InAs/In0.375Al0.625As0.375Sb0.625 heterojunction (substrate: In0.375Ga0.625Sb(110))
functional: ML-HSE06+SOC
remark: this method failed a lab check
barrier height for electrons going from InAs to In0.375Al0.625As0.375Sb0.625: 1.1 eV

(013) orthorhombic Bi2MnPt2 surface (Immm)
functional: ML-DFT (r2SCAN)
work function Φ: 4.1 eV

(001) orthorhombic CrLaN2Sr surface (Pnma)
functional: ML-DFT (r2SCAN)
surface energy σ: 0.8 J/m^2

YAg/β-Ga2O3 (001) Schottky junction
functional: ML-r²SCAN with HSE06 band edges
remark: this method failed a lab check
φBn: -0.1 eV

cubic N8WZr7 (Fm-3m), nitrogen vacancy hopping, path: the easiest
functional: ML-r²SCAN on a learned potential's paths
migration barrier: 2.9 eV

hexagonal La (P6_3/mmc), dilute Pt impurity
functional: ML-DFT (r2SCAN)
solution energy relative to the elemental solute: -1.6 eV

Fdd2 Y3Ge5 (011) deposited on I-42d AgAlS2 (101)
functional: ML-r²SCAN+rVV10 with HSE06 band edges
remark: this method failed a lab check
φBn: 1.4 eV

ZrPt5 (F-43m)
functional: ML-DFT (r2SCAN)
bulk resistivity at room temperature: 32 micro-ohm cm